Estimated by a model fitted to DFT

{"formula": "diamond-cubic Ge", "sg": "Fd-3m", "case": "Mg on Ge's site next to interstitial O", "xc": "estimated HSE06", "pairing energy (positive means attraction) for Mg(Ge)′′ + Oᵢ× -> (Mg(Ge)-Oᵢ)′′ [eV]": 0.31}
{"formula": "α-quartz silica", "case": "pair made of a substitutional S impurity at the O site and a F interstitial (S(O)–Fᵢ)", "xc": "ML-estimated HSE06", "pairing energy (positive means attraction) for S(O)• + Fᵢ• -> (S(O)-Fᵢ)•• [eV]": 2.76}
{"formula": "C", "sg": "Fd-3m", "case": "S on C's site next to interstitial Fe", "xc": "ML-estimated HSE06", "pairing energy (positive means attraction) for neutral pair from neutral constituents [eV]": 2.54}
{"formula": "tetragonal strontium titanate", "sg": "I4/mcm", "case": "pair made of a substitutional Ga impurity at the Sr site and a substitutional Se impurity at the O site (Ga(Sr)–Se(O))", "xc": "ML-predicted HSE06", "pairing energy (positive means attraction) for neutral pair from neutral constituents [eV]": 0.52}
{"formula": "ordered Hf₀.₅Zr₀.₅O₂", "sg": "Pc", "case": "pair made of a substitutional Ba impurity at the Zr site and a substitutional Ti impurity at the Zr site (Ba(Zr)–Ti(Zr)), alloy in an ordered configuration", "xc": "estimated HSE06", "pairing energy (positive means attraction) for neutral pair from neutral constituents [eV]": 0.78}
{"formula": "4H-silicon carbide", "sg": "P6₃mc", "case": "pair made of a Be interstitial and a Na interstitial (Beᵢ–Naᵢ)", "xc": "estimated HSE06", "pairing energy (positive means attraction) for Beᵢ× + Naᵢ• -> (Beᵢ-Naᵢ)• [eV]": 0.43}
{"formula": "monoclinic hafnium oxide", "case": "pair made of a substitutional Ag impurity at the Hf site and a substitutional In impurity at the Hf site (Ag(Hf)–In(Hf))", "xc": "ML-estimated HSE06", "pairing energy (positive means attraction) for Fermi level at the host's own trapped hole's level [eV]": 0.41}
{"formula": "alpha-alumina", "case": "pair made of O on the Al site and a missing O atom (O(Al)–v(O))", "xc": "ML-predicted HSE06", "pairing energy (positive means attraction) for O(Al)•• + v(O)•• -> (O(Al)-v(O))•••• [eV]": 0.21}
{"formula": "cubic boron arsenide", "case": "pair made of a substitutional F impurity at the As site and a substitutional Si impurity at the As site (F(As)–Si(As))", "xc": "ML-HSE06", "pairing energy (positive means attraction) for neutral pair from neutral constituents [eV]": 1.56}
{"formula": "zircon-type hafnium silicate", "case": "pair made of a substitutional Ni impurity at the Hf site and a substitutional Y impurity at the Hf site (Ni(Hf)–Y(Hf))", "xc": "ML-predicted HSE06", "pairing energy (positive means attraction) for Fermi energy at mid-gap [eV]": -0.49}
{"formula": "ZB gallium arsenide", "case": "pair made of As on the Ga site and a missing As atom (As(Ga)–v(As))", "xc": "ML-HSE06", "pairing energy (positive means attraction) for neutral pair from neutral constituents [eV]": 1.72}
{"formula": "wurtzite aluminum nitride", "sg": "P6₃mc", "case": "pair made of a substitutional La impurity at the Al site and a substitutional Y impurity at the Al site (La(Al)–Y(Al))", "xc": "ML-estimated HSE06", "pairing energy (positive means attraction) for La(Al)× + Y(Al)× + e⁻ -> (La(Al)-Y(Al))′ [eV]": -0.01}
{"formula": "cuprite (cuprous oxide)", "case": "pair made of a substitutional Lu impurity at the Cu site and a vanadium interstitial", "xc": "ML-HSE06", "pairing energy (positive means attraction) for Lu(Cu)•• + vanadiumᵢ•• -> (Lu(Cu)-vanadiumᵢ)•••• [eV]": -1.52}
{"formula": "wurtzite GaN", "sg": "P63mc", "case": "I on N's site next to Mg on Ga's site", "xc": "ML-predicted HSE06", "pairing energy (positive means attraction) for Fermi energy at mid-gap [eV]": 1.44}
{"formula": "wurtzite BeO", "sg": "P63mc", "case": "Si on Be's site next to a vacancy of Be", "xc": "ML-HSE06", "pairing energy (positive means attraction) for Si(Be)•• + v(Be)′′ -> (Si(Be)-v(Be))× [eV]": 2.78}
{"formula": "CuAu-I ordered InGaAs2", "sg": "P-4m2", "case": "Sb on Ga's site next to a vacancy of Ga, an ordered alloy", "xc": "ML-HSE06", "pairing energy (positive means attraction) for Sb(Ga)•• + v(Ga)′′′ -> (Sb(Ga)-v(Ga))′ [eV]": 1.58}
{"formula": "zinc telluride (ZnTe)", "sg": "F4̄3m", "case": "pair made of a substitutional In impurity at the Zn site and a substitutional Y impurity at the Zn site (In(Zn)–Y(Zn))", "xc": "ML-HSE06", "pairing energy (positive means attraction) for Fermi energy at the valence band edge [eV]": -0.22}
{"formula": "monoclinic zirconia", "case": "pair made of a substitutional Ge impurity at the Zr site and a Na interstitial (Ge(Zr)–Naᵢ)", "xc": "ML-estimated HSE06", "pairing energy (positive means attraction) for Ge(Zr)× + Naᵢ• -> (Ge(Zr)-Naᵢ)• [eV]": 0.53}
{"formula": "bixbyite indium oxide", "sg": "Ia3̄", "case": "pair made of a substitutional Mo impurity at the In site and a substitutional Si impurity at the In site (Mo(In)–Si(In))", "xc": "ML-estimated HSE06", "pairing energy (positive means attraction) for neutral pair from neutral constituents [eV]": -0.07}
{"formula": "A-lanthanum oxide", "case": "pair made of a substitutional Be impurity at the La site and a substitutional Ti impurity at the La site (Be(La)–Ti(La))", "xc": "estimated HSE06", "pairing energy (positive means attraction) for Be(La)′ + Ti(La)× -> (Be(La)-Ti(La))′ [eV]": 0.3}
{"formula": "anatase TiO2", "sg": "I41/amd", "case": "vacancy of O next to interstitial K", "xc": "surrogate HSE06", "pairing energy (positive means attraction) for v(O)•• + Kᵢ• -> (v(O)-Kᵢ)••• [eV]": -0.1}
{"formula": "sinoite (disilicon dinitride oxide)", "case": "pair made of a substitutional As impurity at the O site and a substitutional La impurity at the Si site (As(O)–La(Si))", "xc": "ML-estimated HSE06", "pairing energy (positive means attraction) for As(O)• + La(Si)• -> (As(O)-La(Si))•• [eV]": 2.86}
{"formula": "zincblende indium phosphide", "case": "pair made of a substitutional Ga impurity at the P site and a Na interstitial (Ga(P)–Naᵢ)", "xc": "surrogate HSE06", "pairing energy (positive means attraction) for Ga(P)′ + Naᵢ• -> (Ga(P)-Naᵢ)× [eV]": 0.5}
{"formula": "2H-tungsten diselenide", "case": "pair made of a substitutional Sn impurity at the W site and a substitutional Sn impurity at the W site (Sn(W)–Sn(W))", "xc": "ML-estimated HSE06", "pairing energy (positive means attraction) for Sn(W)× + Sn(W)× -> (Sn(W)-Sn(W))× [eV]": -0.01}